Surrogate-model predictions (not first-principles results):

CaLaGe4N7 (P63mc) was studied in ML-DFT-r2SCAN, where its max. longitudinal piezo voltage constant g equals 24 mV m/N.
Within ML-r2SCAN+U and HSE06, rhombohedral Zn2MgF6 (R3, rhombohedral) is found to have a max. longitudinal piezo voltage constant g of 36 mV m/N.
Within ML-DFT-r2SCAN, orthorhombic MgCd2Mo2N6 (C2221, orthorhombic) is found to have a max. longitudinal piezo voltage constant g of 32 mV m/N.
AgAl2PSe2 (I-4m2) was studied in ML-r2SCAN+rVV10 and r2SCAN, where its max. longitudinal piezo voltage constant g equals 28 mV m/N.
SrGaS3 (P1) was studied in ML-r2SCAN+rVV10 and r2SCAN, where its max. longitudinal piezo voltage constant g equals 136 mV m/N.
Within ML-DFT-r2SCAN, monoclinic Ag2In2TeS3 (C2, monoclinic) is found to have a max. longitudinal piezo voltage constant g of 87 mV m/N.
Within ML-r2SCAN+rVV10 and r2SCAN, orthorhombic Ga2Te2Se (Imm2, orthorhombic) is found to have a max. longitudinal piezo voltage constant g of 52 mV m/N.
orthorhombic Mn2BiSb3Te8 (Aem2, orthorhombic) was studied in ML-r2SCAN+rVV10 and r2SCAN, where its max. longitudinal piezo voltage constant g equals 32 mV m/N.
tetragonal TlGa2AlAs4 (I-4, tetragonal) was studied in ML-DFT-r2SCAN, where its max. longitudinal piezo voltage constant g equals 11 mV m/N.
Within ML-r2SCAN+U and HSE06, CaTcSi3O9 (P-6c2) is found to have a max. longitudinal piezo voltage constant g of 8 mV m/N.
rhombohedral ScFe3(BO3)4 (R32, rhombohedral) was studied in ML-r2SCAN+U and HSE06, where its max. longitudinal piezo voltage constant g equals 35 mV m/N.
Within ML-r2SCAN+rVV10 and r2SCAN, monoclinic Ag2CdSnS4 (Pc, monoclinic) is found to have a max. longitudinal piezo voltage constant g of 122 mV m/N.